Compound & Symmetry & Case & Method & WF [eV] \\
\hline
BiNi₆Te₅ & C2/m & (201̄) face & ML-r²SCAN+rVV10 & 4.5 \\
La₂N & R3̄m & (101̄1) face & ML-r2SCAN & 2.7 \\
Ta₄B₅ & I4/m & (130) face & ML-PBEsol & 4.5 \\
Fe₇Co₅ & Cmmm & (061) face & ML-r2SCAN & 4.8 \\